Within ML-r2SCAN with HSE06 band edges, LuSi/AlGaSb₂(001) (remark: this method failed a lab check) is found to have an electron injection barrier of 0.32 eV.

Within ML-r2SCAN with HSE06 band edges, Mo₃S₄/4H-SiC(0001̄) (remark: this method failed a lab check) is found to have an electron injection barrier of 1.64 eV.

Na on 3C-SiC(110) was studied in ML-r2SCAN with HSE06 band edges (remark: this method failed a lab check), where its electron injection barrier equals 0.86 eV.

Nb2Se on GaN(0001) was studied in ML-r2SCAN with HSE06 band edges (remark: this method failed a lab check), where its electron injection barrier equals 0.33 eV.